| compound | symmetry | theory | direct absorption coefficient at 589 nm [per μm] |
|---|---|---|---|
| TlTiTaO6 | P312 | ML-r²SCAN shifted to the HSE06 gap | 0.0 |
| ZnSnTe3 | P21/c | ML-r²SCAN+rVV10 shifted to the HSE06 gap | 24.9 |
| Li3In7Te2Se3S11 | Pmc21 | ML-r²SCAN shifted to the HSE06 gap | 3.1 |
| Sr2TaMoO6 | Fmm2 | ML-r²SCAN+U shifted to the HSE06 gap | 0.1 |
| Ti3H10N3O2 | Pmn21 | ML-r²SCAN+rVV10 shifted to the HSE06 gap | 3.2 |
| Ba3BiRhO6 | R-3c | ML-r²SCAN shifted to the HSE06 gap + spin-orbit coupling | 0.0 |
| Ca2Mg4Pb3Se12O36 | P1 | ML-r²SCAN shifted to the HSE06 gap | 0.0 |
| MgZrTi2O7 | P-1 | ML-r²SCAN shifted to the HSE06 gap | 0.0 |
| Mn2NiFe(CN)6 | Fm-3m | ML-r²SCAN shifted to the HSE06 gap | 0.0 |
| Ca2GdNbO6 | P21/c | ML-r²SCAN shifted to the HSE06 gap | 0.0 |
| Sr5H5Br2Cl3 | P21/c | ML-r²SCAN+rVV10 shifted to the HSE06 gap | 0.0 |
| Sr3CrTi2O9 | C2 | ML-r²SCAN+U shifted to the HSE06 gap | 0.0 |